Estimates for ideal, clean interfaces

| Compound | Theory | Remark | Work of separation W_sep [J m⁻²] |
|---|---|---|---|
| Pd(001) bonded to B-terminated TaB₂(0001) (aluminium diboride structure) | surrogate r2SCAN+rVV10 | this method has passed no lab check, and failed one on pairs that react | 4.03 |
| P63/mmc Ti2GaN(0001) on Pmn21 AgCu2PS4(010) | surrogate r2SCAN+rVV10 | this method failed a lab check: work of separation | 3.51 |
| orthorhombic ZrGe₂(010) grown on monoclinic TiS₃(101) | surrogate r2SCAN+rVV10 | this method failed a lab check: work of separation | 2.01 |
| hexagonal WSe₂(0001) grown on tetragonal La₂Pd₂O₅(100) | surrogate r2SCAN+rVV10 | - | 0.4 |
| TiAl(101) bonded to WB(112) (α-MoB structure) | surrogate r2SCAN+rVV10 | this method has passed no lab check, and failed one on pairs that react | 4.24 |
| Ni(111) bonded to RhSi(001) (FeSi structure) | surrogate r2SCAN+rVV10 | this method has passed no lab check, and failed one on pairs that react | 3.64 |
| MoSi2-type TaNi₂(110) grown on cubic SrTl(111) | surrogate r2SCAN+rVV10 | - | 2.16 |
| Fd-3m Ge(110) on P4mm BaTiO3(110) | surrogate r2SCAN+rVV10 | - | 1.25 |
| R-3m Pt3Te4(0001) on I4/m Ti5Se4(100) | surrogate r2SCAN+rVV10 | - | 0.49 |
| bcc V(110) grown on cubic Ag₂O(100) | surrogate r2SCAN+rVV10 | this method failed a lab check: work of separation | 5.56 |
| hexagonal LaGa₂(0001) grown on cubic PdCu₃(100) | surrogate r2SCAN+rVV10 | - | 3.09 |
| Pm-3m NbRh3(100) on Pm-3m ScRh3(111) | surrogate r2SCAN+rVV10 | - | 4.78 |